Calculated results with some random noise added

We ran approximate HSE06 on the first-neighbour pair formed by an empty Hf lattice site and substitutional F on the O site in HfO2 (Pca21) (remark: F_O–v_Hf can rearrange into a lower defect) and found that its ε(-1/-3) − E_V is 1.57 eV.